Machine-learning estimates, not calculations

compound & theory & work of separation [J/m²] \\
\hline
monoclinic MoO2(100) with a cubic Ni3Si(110) overlayer & estimated r2SCAN+rVV10 & 2.2 \\
hexagonal SrAgP(10-12) with a cubic KCl(100) overlayer & estimated r2SCAN+rVV10 & 0.5 \\